At the ML-r2SCAN+rVV10 level, non-crystalline HfO2–Al2O3–Ta2O5 (60.1 mol% HfO2, 23.1 mol% Al2O3, 16.8 mol% Ta2O5) (remark: a learned potential made the glass) shows an elastic modulus of 136 GPa.
According to ML-r2SCAN+rVV10, amorphous Ge25Si7Te55S13 (remark: a learned potential made the glass) has an elastic modulus of 20 GPa.
At the ML-r2SCAN+rVV10 level, non-crystalline Si0.56Al0.29Ba0.15O0.83N0.58 (remark: a learned potential made the glass) shows an elastic modulus of 116 GPa.
According to ML-r2SCAN+rVV10, amorphous Al86Zr14 oxide (remark: a learned potential made the glass) has an elastic modulus of 157 GPa.
According to ML-r2SCAN+rVV10, amorphous Si46La28Mg26 oxynitride with 49% N (remark: a learned potential made the glass) has an elastic modulus of 115 GPa.
According to ML-r²SCAN, a-Fe54Ta32B14 (at.%) (remark: a learned potential made the glass; the modulus is about 15% above a fully relaxed glass's) has an elastic modulus of 166 GPa.
At the ML-r²SCAN level, amorphous Co72B20Zr8 (remark: a learned potential made the glass; the modulus is about 15% above a fully relaxed glass's) shows an elastic modulus of 171 GPa.
At the ML-r2SCAN+rVV10 level, non-crystalline Al2O3–HfO2–SrO (49.3 mol% Al2O3, 26.9 mol% HfO2, 23.9 mol% SrO) (remark: a learned potential made the glass) shows an elastic modulus of 119 GPa.
According to ML-r2SCAN+rVV10, non-crystalline Nb2O5–Bi2O3 (56 mol% Nb2O5, 44 mol% Bi2O3) (remark: a learned potential made the glass) has an elastic modulus of 59 GPa.
According to ML-r2SCAN+rVV10, non-crystalline Al2O3–P2O5 (59 mol% Al2O3, 41 mol% P2O5) (remark: a learned potential made the glass) has an elastic modulus of 85 GPa.
At the ML-r2SCAN+rVV10 level, non-crystalline C61N26Si13 (mass density 3.055 g cm⁻³) (remark: a learned potential made the glass) shows an elastic modulus of 419 GPa.
According to ML-r2SCAN+rVV10, non-crystalline Ga12Si20Se65S3 (at.%) (remark: a learned potential made the glass) has an elastic modulus of 17 GPa.
According to ML-r²SCAN, a-Fe61W11Zr6B22 (at.%) (remark: a learned potential made the glass; the modulus is about 15% above a fully relaxed glass's) has an elastic modulus of 176 GPa.
According to ML-r2SCAN+rVV10, amorphous Hf68Al32 oxide (remark: a learned potential made the glass) has an elastic modulus of 155 GPa.
According to ML-r2SCAN+rVV10, non-crystalline In2O3–SnO2–GeO2 (36.1 mol% In2O3, 57.1 mol% SnO2, 6.8 mol% GeO2) (remark: a learned potential made the glass) has an elastic modulus of 115 GPa.
According to ML-r2SCAN+rVV10, amorphous Ga56Sn44 oxide (remark: a learned potential made the glass) has an elastic modulus of 130 GPa.